At the ML-r2SCAN+rVV10 level, CdZnTe2 (100) (P-4m2) [zincblende (110)] covered by PrOI (001) (P4/nmm) (remark: this method failed a lab check) shows an ideal work of separation of 0.15 J/m².
According to ML-r2SCAN+rVV10 with HSE06 band edges, the BaAu2O4 (101) (I4_1/a)/CdAl2O4 (001) (Pnma) heterojunction has a valence band offset of the film with respect to the substrate of 0.87 eV.
According to ML-PBEsol, the (110) surface of intermetallic LiIr8 (I4/mmm) has a surface formation energy of 2.47 J/m².
According to ML-r2SCAN+U, Y7Ni8TiOF39 (P2) has an average electron effective mass of 43 m₀.
According to ML-r2SCAN, amorphous Co67P33 (remark: a learned potential made the glass; the modulus is about 15% above a fully relaxed glass's) has a Young's modulus (Y) of 178 GPa.
At the ML-r2SCAN with HSE06 band edges level, a Sb-for-Ca substitution in Ca4SiN4 (P2_1/c) (in the growth limit that most favours this defect) (remark: further charges may be stable) shows an energy of defect formation with the Fermi level at the gap centre of 1.76 eV.
According to ML-r2SCAN+rVV10, amorphous Ge14Te61S25 (remark: a learned potential made the glass) has a ρ of 4.81 g/cm^3.
At the ML-r2SCAN+U level, barium lead nickel oxide (Ba3PbNiO6) (R-3c) shows a hole effective mass of 5.0 m₀.
At the ML-HSE06+SOC level, Al0.5Ga0.5As/In0.4375Al0.375Ga0.1875As on In0.375Al0.625As(001) (remark: this method failed a lab check) shows a valence band offset of the first layer with respect to the second layer of 0.03 eV.
At the ML-r2SCAN+rVV10 level, LaTiTaSiOx glass (La:Ti:Ta:Si = 36:27:24:13) (remark: a learned potential made the glass) shows a Young's modulus (Y) of 89 GPa.
According to ML-r2SCAN, BaZr on amorphous ZrO2 (remark: a learned potential made the glass; this method failed a lab check) has an eWF of 3.56 eV.
According to ML-r2SCAN+rVV10, Zn3H10C2S4O13 (Pc) has an average electron effective mass of 2.37 m₀.
At the ML-r2SCAN level, cobalt iridium zinc germanide (CoIrZnGe) (F-43m) shows a bulk elastic modulus of 199 GPa.
According to ML-r2SCAN, CaMg5N4 (P63/mmc) has a high-frequency dielectric constant of 5.04.
At the ML-r2SCAN level, intermetallic Y6CoSn2 (Fm-3m) shows a predicted band-gap energy of 0.00 eV.
According to ML-r2SCAN, a-HfO2 with a Ti3Fe overlayer (remark: a learned potential made the glass; this method failed a lab check) has an eWF of 3.54 eV.
At the ML-r2SCAN+rVV10 with HSE06 band edges level, interstitial Se in Zn3BeSe4 (P-43m) (in the growth that favours it most) (remark: further charges may be stable) shows an energy of defect formation with the Fermi level at the gap centre of 2.42 eV.
At the ML-r2SCAN level, intermetallic TaMn4Zn2Pt (F-43m) shows a G-modulus of 51 GPa.
At the ML-r2SCAN+rVV10, averaged at 300 K level, Ag2HgSnSe3S (Cm) shows an avg. mh* of 0.67 m₀.
At the ML-r2SCAN+rVV10 with HSE06 band edges level, Pm-3m Ba3SnO(110) on P-4m2 Ga2AsP(100) [zincblende (110)] (remark: this method failed a lab check) shows an n-SBH of 0.93 eV.
At the ML-r2SCAN level, the (10-10) surface of Zr2GeN (P6_3/mmc) shows a surface formation energy of 1.42 J/m².
At the ML model of a dielectric-dependent hybrid+SOC level, the β-Al0.75In0.5Ga0.75O3–β-AlIn0.25Ga0.75O3 heterointerface, pseudomorphic on β-Al0.5Ga1.5O3(−201) (remark: this method failed a lab check) shows a valence band offset of the first layer with respect to the second layer of 0.38 eV.
According to ML-r2SCAN, CuGa3TeS4 (P1) has a G-modulus of 30.0 GPa.
According to ML-HSE06, cesium lead silicide (Cs2PbSi) (C2) has a predicted band-gap energy of 1.27 eV.